Rough figures, taken from calculations and perturbed at random

Q: What does approximate HSE06 give for C on O's site next to Nb on Hf's site in monoclinic HfO2 (space group P21/c)?
A: The transition level ε(-3/-2) measured from the VBM is 5.92 eV.